# Values estimated by a neural network for known or invented materials

When C5H9N2O8Y (C2221, no. 20) is calculated with ML-DFT (r2SCAN), the electronic part of the relative permittivity at the r²SCAN level is 2.50. We ran ML-hybrid DFT (HSE06) on the potassium manganese fluoride KMnF6 (R-3, no. 148) and found that its optical permittivity ε_opt is 2.58. When CsV6Ag2Br9 (P3) is calculated with ML-hybrid DFT (HSE06), the optical permittivity ε_opt is 4.25. When Ca(PF6)2 (P-4m2) is calculated with ML-r²SCAN and r²SCAN+rVV10, the optical permittivity ε_opt is 1.86. We ran ML-hybrid DFT (HSE06) on Na2 Ni1 S1 Se1 (Cmc21, no. 36) and found that its optical permittivity ε_opt is 5.23. When ordered Ga1.5Al0.5Se3 (Cmc21, no. 36) is calculated with ML-hybrid DFT (HSE06), the optical permittivity ε_opt is 6.38. When Ba3SrSm2HClO7 (C2/m) is calculated with ML-DFT (r2SCAN), the optical permittivity ε_opt is 3.68. When the dysprosium copper oxide DyCuO3 (Pnma, no. 62) is calculated with ML-r²SCAN and HSE06, the optical permittivity ε_opt is 6.77.